- Sn5In5Ga2 (#12): ML-DFT (r2SCAN) interband ε2 (0.75 eV) 121
- Ca2BiN3 (#187): ML-r2SCAN+rVV10 interband ε2 (0.75 eV) 6.3
- Ca6La2Zn8Sb3Pt3 (#150): ML-r2SCAN+rVV10 interband ε2 (0.75 eV) 28.3
- GaLi5Zn4 (#123): ML-DFT (r2SCAN) interband ε2 (0.75 eV) 19.9
- SrLaSn4 (#119): ML-DFT (r2SCAN) interband ε2 (0.75 eV) 40.8
- LiSmCu2P2 (#164): ML-DFT (r2SCAN) interband ε2 (0.75 eV) 3.86
- Sc4Mg3Ni (#123): ML-DFT (r2SCAN) interband ε2 (0.75 eV) 36.5
- PbBi3Te2 (#164): ML-r2SCAN+rVV10 interband ε2 (0.75 eV) 45.2
- Zr6C2PS3 (#12): ML-DFT (r2SCAN) interband ε2 (0.75 eV) 29.3
- Ba2Tb3Si7 (#189): ML-DFT (r2SCAN) interband ε2 (0.75 eV) 31.0
- Th3Ti2Si10 (#225): ML-DFT (r2SCAN) interband ε2 (0.75 eV) 52
- CaBi3Rh4 (#166): ML-DFT (r2SCAN) interband ε2 (0.75 eV) 35.1
- Sc4Cu8Sn3Pd (#10): ML-DFT (r2SCAN) interband ε2 (0.75 eV) 42.2
- Mn2Pd4AlSn (#166): ML-DFT (r2SCAN) interband ε2 (0.75 eV) 26.2
- Mg9Mn3Ga13Ni24 (#149): ML-DFT (r2SCAN) interband ε2 (0.75 eV) 40.7
- PdAu6Zn2 (#12): ML-DFT (r2SCAN) interband ε2 (0.75 eV) 44.9
- Be2Ta2VB6 (Cmmm): ML-DFT (r2SCAN) interband ε2 (0.75 eV) 41.7
- Ti8SiPd3 (P4/mmm): ML-DFT (r2SCAN) interband ε2 (0.75 eV) 41.3
- Sr2Sc5Al5 (#47): ML-DFT (r2SCAN) interband ε2 (0.75 eV) 33.4
- La2AsSe (#166): ML-r2SCAN+rVV10 interband ε2 (0.75 eV) 1.02
- Ba2Ir4GeAs3 (P4/mmm): ML-DFT (r2SCAN) interband ε2 (0.75 eV) 26.7
- O2Ga3Sn2 (#12): ML-DFT (r2SCAN) interband ε2 (0.75 eV) 28.7
- LaRu2PN (Cmcm): ML-DFT (r2SCAN) interband ε2 (0.75 eV) 41.0
- W2Ni4Si (R-3m): ML-DFT (r2SCAN) interband ε2 (0.75 eV) 63